Values estimated by a neural network for possibly hypothetical materials (not calculations).

InGeBr3 (R3c, #161) by ML-DD-r²SCANH with spin-orbit coupling => energy by which the lowest direct gap exceeds the band gap with the DD-r2SCANH functional 0.025 eV
ordered Li1.5Rb0.5S (I41/a, #88) by ML-DD-r²SCANH with spin-orbit coupling => energy by which the lowest direct gap exceeds the band gap with the DD-r2SCANH functional 0.013 eV
GaBeAgTe3 (I-42d, #122) by ML-DD-r²SCANH with spin-orbit coupling => energy by which the lowest direct gap exceeds the band gap with the DD-r2SCANH functional 0.037 eV
Mo2Sr3N6 (Imm2, #44) by ML-DD-r²SCANH with spin-orbit coupling => energy by which the lowest direct gap exceeds the band gap with the DD-r2SCANH functional 0.270 eV
Bi4PoTe4Se (P2/m, #10) by ML-DD-r²SCANH with spin-orbit coupling => energy by which the lowest direct gap exceeds the band gap with the DD-r2SCANH functional 0.021 eV
Ti5Mg4CO16 (Cm, #8) by ML-DD-r²SCANH with spin-orbit coupling => energy by which the lowest direct gap exceeds the band gap with the DD-r2SCANH functional 0.064 eV
Rb2Cu2HfSe4 (P1) by ML-DD-r²SCANH with spin-orbit coupling => energy by which the lowest direct gap exceeds the band gap with the DD-r2SCANH functional 0.125 eV
RbNaPbO3 (P21/m) by ML-DD-r²SCANH with spin-orbit coupling => energy by which the lowest direct gap exceeds the band gap with the DD-r2SCANH functional 0.034 eV
GaMgAgSe3 (C2221, #20) by ML-DD-r²SCANH with spin-orbit coupling => energy by which the lowest direct gap exceeds the band gap with the DD-r2SCANH functional 0.003 eV
Sr3LiGe2N5 (C2/c, #15) by ML-DD-r²SCANH => energy by which the lowest direct gap exceeds the band gap with the DD-r2SCANH functional 0.010 eV
Y2SSe2 (Immm, #71) by ML-DD-r²SCANH with spin-orbit coupling => energy by which the lowest direct gap exceeds the band gap with the DD-r2SCANH functional 0.384 eV
Ga3In5Tl3AuCs8 (R3c, #161) by ML-DD-r²SCANH with spin-orbit coupling => energy by which the lowest direct gap exceeds the band gap with the DD-r2SCANH functional 0.059 eV
Ta2Te4O13 (Pnnm, #58) by ML-DD-r²SCANH with spin-orbit coupling => energy by which the lowest direct gap exceeds the band gap with the DD-r2SCANH functional 0.020 eV
MgAg2GeS4 (Pna21, #33) by ML-DD-r²SCANH with spin-orbit coupling => energy by which the lowest direct gap exceeds the band gap with the DD-r2SCANH functional 0.000 eV
Mg2Na2Si5O13 (C2/m, #12) by ML-DD-r²SCANH => energy by which the lowest direct gap exceeds the band gap with the DD-r2SCANH functional 0.023 eV
NbO5As (Pnma, #62) by ML-DD-r²SCANH with spin-orbit coupling => energy by which the lowest direct gap exceeds the band gap with the DD-r2SCANH functional 0.004 eV
Pb2CaO3 (Pcca, #54) by ML-DD-r²SCANH with spin-orbit coupling => energy by which the lowest direct gap exceeds the band gap with the DD-r2SCANH functional 0.244 eV
Al2TeSe2 (Immm, #71) by ML-DD-r²SCANH with spin-orbit coupling => energy by which the lowest direct gap exceeds the band gap with the DD-r2SCANH functional 0.132 eV
IrSiP3 (Pc, #7) by ML-DD-r²SCANH with spin-orbit coupling => energy by which the lowest direct gap exceeds the band gap with the DD-r2SCANH functional 0.336 eV
ZrSrRb2S4 (C2/c, #15) by ML-DD-r²SCANH with spin-orbit coupling => energy by which the lowest direct gap exceeds the band gap with the DD-r2SCANH functional 0.036 eV
LaSeCl (Pnma, #62) by ML-DD-r²SCANH with spin-orbit coupling => energy by which the lowest direct gap exceeds the band gap with the DD-r2SCANH functional 0.000 eV
Tl4Cs2O7 (P-1, #2) by ML-DD-r²SCANH with spin-orbit coupling => energy by which the lowest direct gap exceeds the band gap with the DD-r2SCANH functional 0.021 eV
TiCa4O6 (Imma, #74) by ML-DD-r²SCANH with spin-orbit coupling => energy by which the lowest direct gap exceeds the band gap with the DD-r2SCANH functional 0.028 eV
SnBa4O6 (R-3c, #167) by ML-DD-r²SCANH with spin-orbit coupling => energy by which the lowest direct gap exceeds the band gap with the DD-r2SCANH functional 0.025 eV